Machine-learning estimates for materials that may not exist:

an ML model of a dielectric-dependent hybrid with spin–orbit coupling run on NaNbO3/KTaO3 interface, pseudomorphic on CaTiO3(001) (remark: this method failed a lab check) finished: conduction band offset (KTaO3 relative to NaNbO3) = 0.26 eV
ML-r2SCAN meta-GGA run on V2O5 (100) (P4122) finished: ionization potential = 8.41 eV
ML-r2SCAN meta-GGA run on RbBO2 (R-3c) (remark: without LO-TO splitting) finished: ω_max(Γ) = 1495 cm⁻¹
ML-r2SCAN meta-GGA run on Cu3ZrSe4 (Amm2) finished: rigidity modulus = 20.0 GPa
ML-r2SCAN+rVV10 run on CsTl2Re3S3Cl12 (C2/m) finished: E_form = -1.06 eV atom⁻¹
ML-r2SCAN meta-GGA run on Sc2BiTe (11-20) (R3m) finished: work function φ = 3.62 eV
an ML model of a dielectric-dependent hybrid with spin–orbit coupling run on K0.5Na0.5NbO3/YScO3 interface, pseudomorphic on Y0.5Bi0.5Ga0.25Lu0.75O3(001) (remark: this method failed a lab check) finished: valence band offset (K0.5Na0.5NbO3 relative to YScO3) = 0.22 eV
ML-r2SCAN+rVV10 run on La7SbSe5 (Cmcm), neutral La vacancy, La-rich finished: defect formation enthalpy ΔHf = 1.44 eV
ML-r2SCAN meta-GGA run on SrLaMnNbO6 (100) (P21) finished: ionization potential = 4.17 eV
ML-r2SCAN meta-GGA run on Pt2O3Cl3 (R-3m), (10-11) surface finished: work function φ = 6.62 eV
ML-r2SCAN+U run on SrZr(BO3)2 (01-12) (R-3) finished: ionization potential = 7.47 eV
ML-r2SCAN+U run on YFeCoGeO6 (P21/c) (remark: without LO-TO splitting) finished: ω_max(Γ) = 750 cm⁻¹